Estimates for ideal, clean interfaces

Q: What does ML-r²SCAN+rVV10 give for cubic Laves phase LuIr2(111) with a trigonal ZrTe2(0001) overlayer?
A: The work of separation is 1.54 J/m^2.

Q: What does ML-r²SCAN+rVV10 give for P41212 Ti5Si4(101) on Fm-3m ZrC(100)?
A: The work of separation is 2.46 J/m^2.

Q: What does ML-r²SCAN+rVV10 give for hexagonal Ti(10-11) with a hexagonal Zr(0001) overlayer?
A: The work of separation is 3.92 J/m^2.

Task: estimate the ML-r²SCAN+rVV10 result for orthorhombic BaBr2(100) with a rhombohedral AlF3(01-12) overlayer.
Answer: work of separation 0.95 J/m^2

Q: What does ML-r²SCAN+rVV10 give for P4/mmm CoPt(001) on I4/mcm Nb5Ge3(110)?
A: The work of separation is 4.95 J/m^2.

Task: estimate the ML-r²SCAN+rVV10 result for face-centered cubic Au(111) with a tetragonal CoSn2(101) overlayer.
Answer: work of separation 1.78 J/m^2

Q: What does ML-r²SCAN+rVV10 give for hexagonal WC(10-10) with a tetragonal CrO2(110) overlayer?
A: The work of separation is 1.39 J/m^2.

Task: estimate the ML-r²SCAN+rVV10 result for tetragonal Ba2ZrO4(001) with a cubic Ge(100) overlayer.
Answer: work of separation 1.58 J/m^2

Task: estimate the ML-r²SCAN+rVV10 result for the interface between Y(0001) and MoSi-terminated A15-type Mo3Si(001) (remark: this method has passed no lab check, and failed one on pairs that react).
Answer: work of separation 3.19 J/m^2

Q: What does ML-r²SCAN+rVV10 give for orthorhombic CaZrO3(010) with an antifluorite Na2O(110) overlayer?
A: The work of separation is 1.71 J/m^2.

Task: estimate the ML-r²SCAN+rVV10 result for Fd-3m C(100) on R-3m TlSbTe2(10-14).
Answer: work of separation 1.9 J/m^2

Q: What does ML-r²SCAN+rVV10 give for Pnma Sb2Se3(100) on F-43m ScAuSn(110)?
A: The work of separation is 1.12 J/m^2.

Task: estimate the ML-r²SCAN+rVV10 result for half-Heusler YNiSb(100) with a tetragonal AgInSe2(101) overlayer.
Answer: work of separation 1.39 J/m^2

Task: estimate the ML-r²SCAN+rVV10 result for cubic NdSe(100) with a cubic CoSi(110) overlayer.
Answer: work of separation 1.98 J/m^2

Task: estimate the ML-r²SCAN+rVV10 result for body-centered cubic W(100) with a cubic FeCo(110) overlayer.
Answer: work of separation 5.13 J/m^2

Task: estimate the ML-r²SCAN+rVV10 result for Fm-3m NiSi2(111) on P-3m1 Ag2BaS2(0001) (remark: this method failed a lab check: work of separation).
Answer: work of separation 1.12 J/m^2